Estimated by a model fitted to DFT

| compound | method | remark | result |
|---|---|---|---|
| LiPb(10-11)/LaB6(111) stack | estimated r2SCAN+rVV10 | - | work of interfacial separation 1.23 J/m² |
| Sb(0001) on Bi2O3(010) (bismite structure) | estimated r2SCAN+rVV10 | this method failed a lab check: a work of adhesion's change between two substrates | work of separation (WoS) 0.27 J/m² |
| F-43m GaAs(110) on P43212 Cu2S(101) | estimated r2SCAN+rVV10 | - | work of interfacial separation 0.69 J/m² |
| Ba2BiSbO6(01-12)/Cu2ZnGeTe4(001) stack | estimated r2SCAN+rVV10 | - | work of interfacial separation 0.99 J/m² |
| Pnma IrGe(001) on Pm-3m VIr3(100) | estimated r2SCAN+rVV10 | - | work of interfacial separation 4.46 J/m² |
| CeO2(110) covered by Nb(110) | estimated r2SCAN+rVV10 | this method failed a lab check: a work of adhesion's change between two substrates | work of separation (WoS) 2.81 J/m² |
| Ccce AuSn4(001) on Cmcm CsCuO(110) | estimated r2SCAN+rVV10 | this method failed a lab check: work of separation | work of interfacial separation 0.41 J/m² |
| P63/mcm Zr5Al3C(10-10) on Im-3m W(110) | estimated r2SCAN+rVV10 | - | work of interfacial separation 4.28 J/m² |